Machine-learning estimates, not calculations

According to surrogate r2SCAN, Pd_i migration in monoclinic hafnia (q = 0) has a migration barrier of 2.34 eV.